# ML estimates for possibly hypothetical materials

When Pnnm OsP2(010) on P42/mnm SnO2(100) is calculated with ML-r²SCAN+rVV10 with HSE06 band edges, the valence band discontinuity ΔE_v (positive if higher in OsP₂) is 2.09 eV. We ran ML-r²SCAN+rVV10 with HSE06 band edges on CdAs₂O₆ (10-10) grown on InP (111)A, coincidence cell 2 and found that its valence band discontinuity ΔE_v (positive if higher in CdAs₂O₆) is -3.00 eV. When P-3m1 La2O2S(0001) on Fm-3m LiH(100) is calculated with ML-r²SCAN+rVV10 with HSE06 band edges, the valence band discontinuity ΔE_v (positive if higher in La₂O₂S) is -0.87 eV. We ran ML-r²SCAN+rVV10 with HSE06 band edges on SrBi₂O₄ (100) grown on K₂PdCl₆ (110) and found that its valence band discontinuity ΔE_v (positive if higher in SrBi₂O₄) is 1.58 eV. We ran ML-r²SCAN+rVV10 with HSE06 band edges on tetragonal GeO₂ (100) grown on MgCN₂ (01-12) and found that its valence band discontinuity ΔE_v (positive if higher in GeO₂) is -2.00 eV. We ran ML-r²SCAN+rVV10 with HSE06 band edges on MgGeN₂ (100) grown on Ge (111) and found that its valence band discontinuity ΔE_v (positive if higher in MgGeN₂) is -2.26 eV. We ran ML-r²SCAN+rVV10 with HSE06 band edges on rhombohedral Ga₂O₃ (01-12) grown on Sr₃SiO (010) and found that its valence band discontinuity ΔE_v (positive if higher in Ga₂O₃) is -4.30 eV. We ran ML-r²SCAN+rVV10 with HSE06 band edges on Fm-3m BaO(100) on Fd-3m Ag2MoO4(111) and found that its valence band discontinuity ΔE_v (positive if higher in BaO) is 0.76 eV. We ran ML-r²SCAN+rVV10 with HSE06 band edges on Fd-3m ZnAl2O4(110) on Pa-3 RuTe2(110) and found that its valence band discontinuity ΔE_v (positive if higher in ZnAl₂O₄) is -2.44 eV. When R-3m RbNdSe2(10-14) on Fd-3m Si(100) is calculated with ML-r²SCAN+rVV10 with HSE06 band edges (remark: 4f levels left out), the valence band discontinuity ΔE_v (positive if higher in RbNdSe₂) is -1.27 eV. When BaGeO₃ (001) grown on CsS (011) is calculated with ML-r²SCAN+rVV10 with HSE06 band edges, the valence band discontinuity ΔE_v (positive if higher in BaGeO₃) is -2.51 eV. We ran ML-r²SCAN+rVV10 with HSE06 band edges on P4mm BaTiO3(100) on C2/m In2Ge2O7(010), fit 2 and found that its valence band discontinuity ΔE_v (positive if higher in BaTiO₃) is 1.03 eV. When Ca₃SiO (110) grown on CaAl₄O₇ (100) is calculated with ML-r²SCAN+rVV10 with HSE06 band edges, the valence band discontinuity ΔE_v (positive if higher in Ca₃SiO) is 5.31 eV. When BAs (110) grown on tetragonal BaTiO₃ (110), coincidence cell 2 is calculated with ML-r²SCAN+rVV10 with HSE06 band edges, the valence band discontinuity ΔE_v (positive if higher in BAs) is 3.14 eV. When Ba₃GeO (010) grown on CaSb₂O₆ (10-12) is calculated with ML-r²SCAN+rVV10 with HSE06 band edges, the valence band discontinuity ΔE_v (positive if higher in Ba₃GeO) is 4.57 eV. We ran ML-r²SCAN+rVV10 with HSE06 band edges on SrMg₂Bi₂ (0001) grown on InNbO₄ (010) and found that its valence band discontinuity ΔE_v (positive if higher in SrMg₂Bi₂) is 4.25 eV. When KDyS₂ (10-14) grown on ZnF₂ (100) is calculated with ML-r²SCAN+rVV10 with HSE06 band edges (remark: 4f levels left out), the valence band discontinuity ΔE_v (positive if higher in KDyS₂) is 3.75 eV. We ran ML-r²SCAN+rVV10 with HSE06 band edges on InN (10-10) grown on ScF₃ (100) and found that its valence band discontinuity ΔE_v (positive if higher in InN) is 4.50 eV. We ran ML-r²SCAN+rVV10 with HSE06 band edges on R-3c AlF3(0001) on C2/c Ta2O5(100) and found that its valence band discontinuity ΔE_v (positive if higher in AlF₃) is -3.14 eV. We ran ML-r²SCAN+rVV10 with HSE06 band edges on AgScO₂ (0001) grown on Si (100), coincidence cell 3 and found that its valence band discontinuity ΔE_v (positive if higher in AgScO₂) is -1.10 eV. When GaP (100) grown on ferroelectric orthorhombic ZrO₂ (210) is calculated with ML-r²SCAN+rVV10 with HSE06 band edges, the valence band discontinuity ΔE_v (positive if higher in GaP) is 3.28 eV. When LaN (100) grown on GaP (100) is calculated with ML-r²SCAN+rVV10 with HSE06 band edges, the valence band discontinuity ΔE_v (positive if higher in LaN) is -0.55 eV. When KNdS₂ (0001) grown on HfS₂ (0001) is calculated with ML-r²SCAN+rVV10 with HSE06 band edges (remark: 4f levels left out), the valence band discontinuity ΔE_v (positive if higher in KNdS₂) is 1.30 eV. We ran ML-r²SCAN+rVV10 with HSE06 band edges on MgCl₂ (0001) grown on ZnGeO₃ (0001) and found that its valence band discontinuity ΔE_v (positive if higher in MgCl₂) is -1.74 eV. We ran ML-r²SCAN+rVV10 with HSE06 band edges on Fm-3m LiI(110) on P42/m La2Pd2O5(111) and found that its valence band discontinuity ΔE_v (positive if higher in LiI) is -0.07 eV. When BaSb₂O₆ (10-12) grown on SiO₂ (001) (I-42d) is calculated with ML-r²SCAN+rVV10 with HSE06 band edges, the valence band discontinuity ΔE_v (positive if higher in BaSb₂O₆) is 0.36 eV. When NaCl (100) grown on BaSnO₃ (100) is calculated with ML-r²SCAN+rVV10 with HSE06 band edges, the valence band discontinuity ΔE_v (positive if higher in NaCl) is -0.43 eV. When YCrO₃ (100) grown on BaSe (100), coincidence cell 2 is calculated with ML-r²SCAN+rVV10 with HSE06 band edges, the valence band discontinuity ΔE_v (positive if higher in YCrO₃) is -1.13 eV. We ran ML-r²SCAN+rVV10 with HSE06 band edges on MgSe₂ (110) grown on GaAs (110) and found that its valence band discontinuity ΔE_v (positive if higher in MgSe₂) is -0.90 eV. We ran ML-r²SCAN+rVV10 with HSE06 band edges on CdTe (111)A grown on P (010) and found that its valence band discontinuity ΔE_v (positive if higher in CdTe) is -0.33 eV. When Li₂AgSb (100) grown on PbSe (100) is calculated with ML-r²SCAN+rVV10 with HSE06 band edges, the valence band discontinuity ΔE_v (positive if higher in Li₂AgSb) is 1.48 eV. When Ba₃P₁₄ (011) grown on hexagonal MoS₂ (0001) is calculated with ML-r²SCAN+rVV10 with HSE06 band edges, the valence band discontinuity ΔE_v (positive if higher in Ba₃P₁₄) is 0.06 eV.